Predictions of a model fitted to DFT for known or invented materials (not simulated directly):

Calculations on HfS2 (0001) with a CaSO4 (100) overlayer with ML-r²SCAN+rVV10 with HSE06 band edges yield a valence offset (film less substrate) of -1.9 eV.
With ML-r²SCAN+rVV10 with HSE06 band edges, we obtain for TiO2 (110) (P4_2/mnm) with a Li3NbO4 (100) overlayer a valence offset (film less substrate) of -0.5 eV.
Calculations on Fd-3m C(111) on Pnna SnWO4(010) with ML-r²SCAN+rVV10 with HSE06 band edges yield a valence offset (film less substrate) of -0.4 eV.
Calculations on MoSe2 (0001) with an YF3 (010) overlayer with ML-r²SCAN+rVV10 with HSE06 band edges yield a valence offset (film less substrate) of -5.4 eV.
With ML-r²SCAN+rVV10 with HSE06 band edges, we obtain for CaBr2 (010) with a CaF2 (110) overlayer a valence offset (film less substrate) of -3.1 eV.
With ML-r²SCAN+rVV10 with HSE06 band edges, we obtain for LuNbO4 (110) with a MgSiN2 (100) overlayer a valence offset (film less substrate) of 1.7 eV.
Calculations on Bi2Sn2O7 (110) with a Cu2O (110) overlayer with ML-r²SCAN+rVV10 with HSE06 band edges yield a valence offset (film less substrate) of 2.1 eV.
Calculations on Sr2Ta2O7 (010) with a CaTiO3 (100) overlayer with ML-r²SCAN+rVV10 with HSE06 band edges yield a valence offset (film less substrate) of 0.2 eV.
With ML-r²SCAN+rVV10 with HSE06 band edges, we obtain for F-43m BAs(100) on P3121 Te(10-10) a valence offset (film less substrate) of -0.3 eV.
With ML-r²SCAN+rVV10 with HSE06 band edges, we obtain for AlF3 (0001) with a LiO (10-12) overlayer a valence offset (film less substrate) of 4.6 eV.
Calculations on PtS (101) with a SiSe2 (010) overlayer with ML-r²SCAN+rVV10 with HSE06 band edges yield a valence offset (film less substrate) of -1.1 eV.
Calculations on Fm-3m CaF2(110) on Pnma YF3(010), fit 2 with ML-r²SCAN+rVV10 with HSE06 band edges yield a valence offset (film less substrate) of 0.5 eV.
With ML-r²SCAN+rVV10 with HSE06 band edges, we obtain for CuGaSe2 (110) with a BAs (110) overlayer a valence offset (film less substrate) of 0.5 eV.
With ML-r²SCAN+rVV10 with HSE06 band edges, we obtain for Ibam SiS2(100) on Pna21 BeSiN2(100) a valence offset (film less substrate) of 0.0 eV.
Calculations on SrS2 (001) with a ThS2 (100) overlayer with ML-r²SCAN+rVV10 with HSE06 band edges yield a valence offset (film less substrate) of -0.6 eV.
Calculations on R-3m NaErS2(10-14) on I-42d SiO2(001) with ML-r²SCAN+rVV10 with HSE06 band edges (remark: 4f levels left out) yield a valence offset (film less substrate) of 3.0 eV.
With ML-r²SCAN+rVV10 with HSE06 band edges, we obtain for TiO2 (101) (I4_1/amd) with a ZnO (10-10) overlayer a valence offset (film less substrate) of 1.0 eV.
With ML-r²SCAN+rVV10 with HSE06 band edges, we obtain for WSe2 (0001) with a KO (110) overlayer, lattice match 2 a valence offset (film less substrate) of 0.1 eV.
With ML-r²SCAN+rVV10 with HSE06 band edges, we obtain for CaNb2O6 (010) with a CaF2 (110) overlayer a valence offset (film less substrate) of -2.0 eV.
Calculations on Ba2SnO4 (001) with a Ca2Sn (101) overlayer with ML-r²SCAN+rVV10 with HSE06 band edges yield a valence offset (film less substrate) of 4.0 eV.
Calculations on GaAs (111)B with a PbF4 (001) overlayer with ML-r²SCAN+rVV10 with HSE06 band edges yield a valence offset (film less substrate) of -3.7 eV.
With ML-r²SCAN+rVV10 with HSE06 band edges, we obtain for LiCl (100) with a CaSe (100) overlayer, lattice match 2 a valence offset (film less substrate) of 2.9 eV.
Calculations on trigonal Si3N4 (10-10) with an Ag2SO4 (011) overlayer with ML-r²SCAN+rVV10 with HSE06 band edges yield a valence offset (film less substrate) of -0.7 eV.
With ML-r²SCAN+rVV10 with HSE06 band edges, we obtain for ZnGeAs2 (110) with a BeSiN2 (010) overlayer a valence offset (film less substrate) of -2.5 eV.